orthorhombic Ba8CdIn3Pd4 (C222); ML-r2SCAN meta-GGA; ε″ (interband, 1.25 eV) 20.8
cubic Al11La3 (I-43d); ML-r2SCAN meta-GGA; ε″ (interband, 1.25 eV) 50.5
LaTi2Rh2 (I4/mmm); ML-r2SCAN meta-GGA; ε″ (interband, 1.25 eV) 28.0
tetragonal MnMo2Y3 (P4/mmm); ML-r2SCAN meta-GGA; ε″ (interband, 1.25 eV) 29.5